{"formula": "melt-quenched amorphous Fe39Zr46B15", "xc": "ML-r2SCAN meta-GGA", "remark": "a learned potential made the glass", "density ρ [g/cm³]": 6.80}
{"formula": "melt-quenched amorphous Fe62Mo25B13", "xc": "ML-r2SCAN meta-GGA", "remark": "a learned potential made the glass; the modulus is about 15% above a fully relaxed glass's", "elastic modulus [GPa]": 164}
{"formula": "cubic rubidium fluoride (100) on cubic gallium nitride (100), fit 2", "xc": "ML-r²SCAN+rVV10", "remark": "this method failed a lab check", "work per unit area to separate the interface into two free surfaces [J/m²]": 1.04}
{"formula": "K2Mg2O3", "sg": "P21/c, monoclinic", "xc": "ML-r²SCAN+rVV10, averaged at 300 K", "average hole effective mass [mₑ]": 5.0}